According to ML-DFT-r2SCAN, BaCa2Zn3Ga6Ge12 [P4/mmm] has an E_form of -0.2 eV atom⁻¹.
At the ML-DFT-HSE06 level, Ta12Sn3Te8S4 [#17] shows a predicted E_gap of 0.0 eV.
According to ML-DFT-r2SCAN, the (100) surface of Li3Mg2Co2RuO8 [Cmm2] has a specific surface energy of 1.2 J/m2.
According to ML-DFT-r2SCAN, Zr2Sc3Zn3In3Co [#162] has a predicted E_gap of 0.0 eV.
At the ML-r2SCAN+rVV10 with HSE06 band edges level, the hexagonal Mg(0001)/δ-ZnCl2(110) interface, fit 3 (remark: this method failed a lab check) shows a Schottky barrier Φn of 1.4 eV.
According to ML-DFT-r2SCAN, ZrMoGe [#62] has a bulk resistivity at room temperature of 40 μΩ·cm.
At the ML-HSE06 + SOC level, the Zn0.4375Mg0.5625S0.6875Te0.3125/GaAs interface on GaAs(001) (remark: this method failed a lab check) shows a conduction-band edge of GaAs above that of Zn0.4375Mg0.5625S0.6875Te0.3125 of -0.4 eV.
According to ML-r2SCAN with HSE06 band edges, GaN(0001) contacted by ZrRh3 (remark: this method failed a lab check) has a Schottky barrier Φn of 1.5 eV.
At the ML-r2SCAN+rVV10 level, a neutral S vacancy in Li3Mg4S8 [P-3m1] (S-rich) shows an E_form of -0.2 eV.
At the ML-DFT-HSE06 level, pyrochlore Ho2Hf2O7 shows a high-frequency dielectric constant of 4.0.
At the ML-r2SCAN with HSE06 band edges level, an Al-for-C substitution in Y4C7 [#14] (remark: further charges may be stable) shows an ε(0/−) − Ev of 0.2 eV.
At the ML-DFT-r2SCAN level, a (111) slab of MnCu4In [#216] shows a specific surface energy of 1.5 J/m2.